Surrogate-model predictions

compound, theory, remark, work of interfacial separation [J m-2]
I41/amd MoB(001) on P63mc ZnO(10-10), estimated r2SCAN+rVV10, this method failed a lab check: work of separation, 1.68
P-62m TaN(10-10) on P6222 NbGe2(0001), estimated r2SCAN+rVV10, -, 3.74